At the ML-DFT (r2SCAN) level, a-Al-Si-B-O (cation ratio Al:Si:B = 50:43:7) (remark: a learned potential made the glass) shows a static dielectric constant of 5.64. According to ML-DFT (r2SCAN), a-W-Si-Hf-O (cation ratio W:Si:Hf = 46:32:22) (remark: a learned potential made the glass) has a static dielectric constant of 8.0. At the ML-DFT (r2SCAN) level, a-Al21.1Hf18O47.5N13.4 (remark: a learned potential made the glass) shows a static dielectric constant of 14.8. At the ML-DFT (r2SCAN) level, a-IWO (In:W = 59:41) (remark: a learned potential made the glass) shows a static dielectric constant of 13.9. At the ML-DFT (r2SCAN) level, a-Sn-Ga-In-Zn-O (cation ratio Sn:Ga:In:Zn = 32:32:21:15) (remark: a learned potential made the glass) shows a static dielectric constant of 14.1. At the ML-DFT (r2SCAN) level, amorphous Mo oxide (remark: a learned potential made the glass) shows a static dielectric constant of 13.8. At the ML-DFT (r2SCAN) level, amorphous Nb-doped TeO2 (21 cation % Nb) (remark: a learned potential made the glass) shows a static dielectric constant of 26.1. According to ML-DFT (r2SCAN), amorphous Al54Co31Hf11Y4 oxynitride with 22% N (remark: a learned potential made the glass) has a static dielectric constant of 12.6. At the ML-DFT (r2SCAN) level, amorphous tantalum-phosphorus-tellurium-selenium (17 at.% Ta, 8 at.% P, 11 at.% Te and 64 at.% Se) (remark: a learned potential made the glass) shows a static dielectric constant of 15.2. At the ML-DFT (r2SCAN) level, amorphous P57As13Sb9Te21 (remark: a learned potential made the glass) shows a static dielectric constant of 24.1. At the ML-DFT (r2SCAN) level, amorphous Si74Al26 oxynitride with 41% N (remark: a learned potential made the glass) shows a static dielectric constant of 6.85. At the ML-DFT (r2SCAN) level, a-Ba-Hf-W-O (cation ratio Ba:Hf:W = 68:17:15) (remark: a learned potential made the glass) shows a static dielectric constant of 14.7. According to ML-DFT (r2SCAN), amorphous La-doped Ta2O5 (24 cation % La) (remark: a learned potential made the glass) has a static dielectric constant of 19.7. At the ML-DFT (r2SCAN) level, a-Ta-B-Na-O (cation ratio Ta:B:Na = 47:27:26) (remark: a learned potential made the glass) shows a static dielectric constant of 11.8. According to ML-DFT (r2SCAN), amorphous Hf42P34B24 oxynitride with 30% N (remark: a learned potential made the glass) has a static dielectric constant of 10.7. At the ML-DFT (r2SCAN) level, amorphous indium-arsenic-selenium-sulfur (7 at.% In, 6 at.% As, 71 at.% Se and 16 at.% S) (remark: a learned potential made the glass) shows a static dielectric constant of 9.9. According to ML-DFT (r2SCAN), a-ITZO (In:Zn:Sn = 84:10:6) (remark: a learned potential made the glass) has a static dielectric constant of 15.9. At the ML-DFT (r2SCAN) level, a-Si27.7Mg10.8O52.3N9.2 (remark: a learned potential made the glass) shows a static dielectric constant of 6.30. At the ML-DFT (r2SCAN) level, a-Zn-Ge-O (cation ratio Zn:Ge = 56:44) (remark: a learned potential made the glass) shows a static dielectric constant of 10.7. At the ML-DFT (r2SCAN) level, amorphous indium-tellurium (6 at.% In and 94 at.% Te) (remark: a learned potential made the glass) shows a static dielectric constant of 39.5. At the ML-DFT (r2SCAN) level, a-Si25.3P7.6O62.4N4.7 (remark: a learned potential made the glass) shows a static dielectric constant of 4.21. At the ML-DFT (r2SCAN) level, amorphous H40N19Si41 at 2.188 g/cm³ (remark: a learned potential made the glass) shows a static dielectric constant of 8.5. According to ML-DFT (r2SCAN), a-(Ga0.63Y0.37)2O3 (remark: a learned potential made the glass) has a static dielectric constant of 14.1. At the ML-DFT (r2SCAN) level, amorphous Ta-doped SiO2 (18 cation % Ta) (remark: a learned potential made the glass) shows a static dielectric constant of 5.18.